# A fitted model's guesses for known or invented materials (not first-principles results)

Crystal  Space group  Case  Functional  Remark  Result
titanium(IV) selenide (TiSe2)  C2  interchange of one Ti atom and one Se atom, charge: 0  ML-r²SCAN+rVV10  -  energy to exchange two nearby atoms 5.49 eV
GaBO3  R-3  (0001) surface  ML-r2SCAN  -  ionization potential 6.87 eV
Se (10-10)/rhombohedral Al2O3 (01-12), lattice match 2  -  -  ML-r²SCAN+rVV10 with HSE06 band edges  -  valence offset (film less substrate) 2.60 eV
Al3Fe7CoPt9  P-42m  -  ML-r2SCAN  -  shear modulus 81 GPa
Al3RhO6  R-3  -  ML-r²SCAN+rVV10  -  predicted band gap 2.52 eV
Os3Mn gate on amorphous ZrO2, with 2 O/nm² at the interface  -  -  ML-r2SCAN  a learned potential made the glass  unrelaxed work of separation 2.40 J/m²
Os (0001)/LaPO4 (001) (monazite structure) interface  -  -  ML-r²SCAN+rVV10 with HSE06 band edges  -  electron barrier 3.53 eV
Na2WTiN4  P2/m  -  ML-r2SCAN  -  mean electron effective mass 0.62 electron masses
MoSi2 (001)/GeO2 (01-11) [P3221]  -  -  ML-r²SCAN+rVV10  this method failed a lab check  work of separation 2.12 J/m²
Co2WTi  Fm-3m  interchange of one Ti atom and one W atom, charge: 0  ML-r2SCAN  -  energy to exchange two nearby atoms -0.06 eV
La6Y6In10Ga6Ru3  I4/mmm  -  ML-r²SCAN+rVV10  -  bulk modulus 71 GPa
In0.6875Al0.3125As0.9375P0.0625/In0.5Al0.5As0.5Sb0.5 on GaSb(001)  -  -  ML-HSE06 + spin-orbit coupling  this method failed a lab check  electron barrier from the first layer into the second 0.49 eV
Sn35Si47Se18 glass (at.%)  -  -  ML-r²SCAN with HSE06's shift  a learned potential made the glass; this method failed a lab check  predicted Tauc gap 0.57 eV
1L-α-In2Se3 (octahedral In down) on a Ga (010) electrode  -  -  ML-r²SCAN+rVV10  -  unrelaxed work of separation 1.82 J/m²
Al2Ge5O13  P-1  Cl_O defect, in the growth environment that most promotes this defect  ML-r²SCAN with HSE06 band edges  further charges may be stable  formation energy with Fermi level in mid gap 2.45 eV
bcc chromium metal  -  dilute Mg dopant  ML-r2SCAN  -  heat of solution from its element 1.29 eV
amorphous La0.8Al0.2O1.29N0.14 deposited on Si  -  -  ML-r²SCAN with hybrid band edges  a learned potential made the glass; this method failed a lab check  electron barrier 1.59 eV
ZrCu5 deposited on AlGaN2 (10-10)  -  -  ML-r2SCAN  -  interface energy 0.53 J/m²
AgBi3S5  C2/m  Vac_Bi defect, in the growth environment that most promotes this defect  ML-r²SCAN with HSE06 band edges  further charges may be stable  formation energy with Fermi level in mid gap 0.50 eV
SrLa2Rh  R3m  -  ML-r2SCAN  -  formation energy -0.40 eV per atom
CdGa4Te7 (101) surface  C2  -  ML-r2SCAN  -  ionization potential 5.39 eV
K2CuMnBr6  P-3m1  -  ML-r²SCAN+U+rVV10  -  formation energy -1.26 eV per atom
NaLuS2 (0001)/SnO (001)  -  -  ML-r²SCAN+rVV10  this method failed a lab check  work of separation 0.23 J/m²
Tl(0001) on BiOCl(001) (matlockite structure)  -  -  ML-r²SCAN+rVV10  this method failed a lab check  work of separation 0.32 J/m²